# Properties predicted by machine learning for known or invented materials

ML-HSE gives NaB₂BrO₆ [P2₁/c, No. 14] an electronic polarisability of 10.5 Å³ per formula unit.

ML-HSE gives Be₂Li₃Sr₄I₃O₁₈ [Cm, No. 8] an electronic polarisability of 34.4 Å³ per formula unit.

ML-HSE predicts that Ba₂SF₂ [I4/mmm, No. 139] has an electronic polarisability of 11.9 Å³ per formula unit.

ML-HSE predicts that TlCu3Te2 [C2/m] has an electronic polarisability of 26.1 Å³ per formula unit.

ML-HSE predicts that Fe₃Ga₄CrLa₄O₂₄ [P-1, No. 2] has an electronic polarisability of 52.1 Å³ per formula unit.

ML-HSE predicts that Ga₄CdP₄S [R3m, No. 160] has an electronic polarisability of 35.6 Å³ per formula unit.

ML-r²SCAN gives Sr5SeS4 [Amm2] an electronic polarisability of 35.9 Å³ per formula unit.

ML-HSE predicts that ZrCa₂Si₄O₁₂ [P2₁/m, No. 11] has an electronic polarisability of 22.4 Å³ per formula unit.